Surrogate-model predictions

Compound & Symmetry & System & Method & Remark & Result \\
\hline
α-quartz SiO2 & - & complex of Ga substituting for Si and a Zn_Si substitution & ML-HSE06 & - & complex binding energy for total charge +1 1.12 eV \\
monoclinic HfO2 & P21/c & indium at a hafnium site paired with lanthanum on the hafnium site & ML-HSE06 & shallow levels aren't counted & energy of the 0/-2 transition above the valence band top 1.31 eV \\
In0.5Ga0.5As, with In and Ga in alternate (001) planes (the real alloy is mostly random) & - & complex of Ca on the In site and a Ni_i interstitial & ML-predicted HSE06 & shallow levels aren't counted & charge transition level (0/-1) below the conduction band minimum 0.22 eV \\
zinc-blende InP & - & F_P-Re_In complex & ML-estimated HSE06 & shallow levels aren't counted & transition level below conduction band (+1/0) 0.39 eV \\
zinc-blende AlAs & - & Fe interstitial paired with Se occupying one As site at nearest-neighbour distance & surrogate HSE06 & shallow levels aren't counted & +2/+1 level below the conduction band minimum 1.55 eV \\
α-Al2O3 & - & interstitial F next to interstitial O & ML-predicted HSE06 & - & pair binding energy at total charge 0 0.76 eV \\
4H-SiC & - & Cu_C substitution next to Ga at a Si site & ML-HSE06 & - & reaction energy gain for Cu_C(-1) + Ga_Si(-1) → Cu_C–Ga_Si(-2) -0.15 eV \\
GaAs & F-43m & Nb migration by the interstitial mechanism, zinc-blende, charge +1 & ML-predicted HSE06 & - & migration barrier 1.47 eV \\
CaF2 & Fm-3m & Mo migration by the interstitial mechanism, fluorite-type, charge +1 & surrogate HSE06 & - & migration barrier 2.01 eV \\
β-Si3N4 & - & Y on Si's site next to a vacancy of N & ML-HSE06 & - & charge-conserving binding energy for Y_Si(-1) + v_N(0) → Y_Si–v_N(-1) 2.24 eV \\
diamond cubic silicon & Fd-3m, cubic & complex formed by a B substitutional and vanadium in an interstitial position & ML-estimated DFT-HSE06 & shallow levels aren't counted & charge-state transition level (1+/0) referenced to the VBM 0.83 eV \\
zinc-blende ZnTe & - & Fe atom occupying a Zn site paired with substitutional W on the Zn sublattice & ML-estimated HSE06 & - & binding energy (positive if they attract) (Fe_Zn(0) + W_Zn(+2) → Fe_Zn–W_Zn(+2)) 0.1 eV \\